These calculated values have been blurred a little, so none is exact

α-gallium(III) nitride, pair made of an aluminum-for-gallium substitution and interstitial fluorine (Al_Ga–Fᵢ) by approximate DFT-HSE06 (remark: Al_Ga–F_i can rearrange into a lower defect) → transition level below conduction band (+1/-1) 1.72 eV
wurtzite aluminium nitride (P6₃mc), pair made of a beryllium-for-aluminum substitution and the nitrogen vacancy (Be_Al–V_N) by approximate DFT-HSE06 → binding energy (positive if they attract) (Be_Al(0) + v_N(+1) → Be_Al–v_N(+1)) 2.29 eV
bixbyite scandium(III) oxide, interstitial sulfur diffusion, q=+2 by approximate DFT-HSE06 → migration barrier (in all three dimensions) 1.09 eV
MgO (Fm-3m), Al on Mg's site next to B on Mg's site by approximate DFT-HSE06 (remark: Al_Mg–B_Mg(-1) has rearranged away from the named sites; Al_Mg–B_Mg(-3) can rearrange into a lower defect; Al_Mg–B_Mg(-3) has rearranged away from the named sites; the host may rearrange around Al_Mg–B_Mg(-3); some electrons of Al_Mg–B_Mg(-3) may be the host's own; Al_Mg–B_Mg can rearrange into a lower defect) → transition level above valence band (-1/-3) 6.43 eV